# Learned estimates of DFT results for possibly hypothetical materials

| compound | theory | remark | estimated Tauc gap [eV] |
|---|---|---|---|
| amorphous La–Zr–Al–O (26.1 at.% La, 8.1 at.% Zr, 4.2 at.% Al and 61.6 at.% O) | ML-r²SCAN with HSE06's shift | a learned potential made the glass; this method failed a lab check | 5.19 |
| amorphous Bi–Ge–O (19 at.% Bi, 17.5 at.% Ge and 63.5 at.% O) | ML-r²SCAN with HSE06's shift | a learned potential made the glass; this method failed a lab check | 3.86 |
| amorphous Ir71Si29 oxide | ML-r²SCAN with HSE06's shift | a learned potential made the glass; this method failed a lab check | 3.86 |
| amorphous Hf–Mg–Zr–O (26.4 at.% Hf, 4.2 at.% Mg, 4.2 at.% Zr and 65.3 at.% O) | ML-r²SCAN with HSE06's shift | a learned potential made the glass; this method failed a lab check | 5.42 |